Within ML-r2SCAN meta-GGA, KNa3Zn2Ge2 (space group Pm) is found to have a unscreened plasma energy of free electrons of 1.24 eV.
Within ML-r2SCAN meta-GGA, Re2N3(AsN4)2 (space group Pnma) is found to have a distance to the next valence band of its spin of 0.003 eV.